# Estimates from a network trained on simulations for known or invented materials (not calculations)

ML-r2SCAN meta-GGA gives the (20-1) surface of Zn3Te2Se [P21] an ionisation energy of 5.61 eV. ML-r2SCAN+rVV10 gives a TiSi (210) (Pnma)/ZrGe2 (021) (Cmcm) stack (remark: this method failed a lab check) a separation work of 2.03 J/m².